Estimates, from a fitted model

For each compound: ML-estimated ΔH_f [eV/atom]; ML-estimated linear thermal expansion coefficient [10⁻⁶/K]
cobalt oxyfluoride, -1.60, 12.4
Sc0.5Zr0.5F3.4, -4.12, 0.8
AgIO$_2$F$_2$, -0.85, 25.6
europium(III) bromide, -2.03, 23.7
Fe$_2$LaCl$_7$, -1.76, 19.9
Sn$_2$Sr$_3$ (R$\bar{3}$, rhombohedral), -0.68, 18.5
Cs$_5$ClO$_6$, -1.40, 35.4
Dy$_7$Y$_{10}$, -0.06, 9.9
Eu2Al4Cd2O11, -3.03, 6.8
MgYb$_2$SrO$_5$ (Pnma, orthorhombic), -3.46, 10.8
Mn$_{2.9}$Zn$_{0.04}$Ge, -0.15, 16.7
Rb2Ge2O5, -2.04, 16.2
Ag3Te2, -0.10, 19.8
MnZr, -0.22, 11.8
Mn$_2$Ca, 0.02, 17.5
BiS$_{0.09}$Se$_{0.91}$F, -1.25, 19.5
H$_9$N$_8$, 0.11, 40.0
BeP, -0.44, 8.2
IrFe$_6$O$_{12}$, -1.52, 8.4
Be$_3$SiCl$_2$, -0.78, 17.6
AlHF$_2$, -2.71, 20.2
Al$_3$K$_5$F$_{14}$, -3.60, 26.7
HTi, -0.39, 10.6
Fe$_2$AlF$_9$, -2.98, 16.3
NaCu2Se2, -0.55, 27.3
FeBr, -0.57, 22.2
PdMnO$_2$, -1.43, 7.5
Fe$_3$Ti$_2$P, -0.67, 10.2
GeMo$_2$H$_4$O$_{10}$, -1.62, 19.2
PtIn, -0.55, 10.7
trivanadium heptoxide, -2.32, 17.1
Gd$_3$BrO$_4$, -3.60, 10.8